Approximate values: calculated results with some random noise added.

Next is Cd substituting for Al, Ga or In at the In$_{0.5}$Al$_{0.5}$As/In$_{0.5}$Ga$_{0.5}$As(001) interface (1.44×10¹⁴ atoms/cm²), where approximate r²SCAN puts the E(In site, bulk In$_{0.5}$Al$_{0.5}$As) − E(main interface site) at about 0.2 eV.
Based on approximate HSE, the (-2/-3) defect level above the top of the valence band for the (Ca$_\text{Al}$–Ge$_\text{Al}$) defect complex in α-Al$_2$O$_3$ (remark: some electrons of Ca_Al–Ge_Al(-3) may be the host's own) is estimated at about 8.0 eV.
For a system consisting of Si substituting for Al, Ga or In at the In$_{0.5}$Al$_{0.5}$P/In$_{0.5}$Ga$_{0.5}$P(001) interface (0.78×10¹⁴ atoms/cm²), the approximate r²SCAN dopant energy at the interface relative to that in bulk In$_{0.5}$Ga$_{0.5}$P is 0.09 eV.
As for the (Y$_\text{Hf}$–Va$_\text{O}$) defect complex in o-HfO$_2$ (Pca2$_1$), the association energy for Y$_\text{Hf}^{-1}$ + Va$_\text{O}^{-2}$ → (Y$_\text{Hf}$–Va$_\text{O}$)$^{-3}$ (energy cost of separating the pair) with approximate PBE0 comes out at about 0.07 eV.
Approximate r²SCAN puts the dopant energy at the interface relative to that in bulk Al$_{0.5}$Ga$_{0.5}$As for the hydrogen interstitial at the interface between Al$_{0.5}$Ga$_{0.5}$As and the GaAs(001) substrate (1.56×10¹⁴ atoms/cm²) at 0.04 eV.
Based on approximate r²SCAN, the energy required to form a vacancy for Ag migration by the vacancy mechanism in Ni (Fm-3m, fcc, on Ni's site, paired with a vacancy of Ni) is estimated at 1.55 eV.
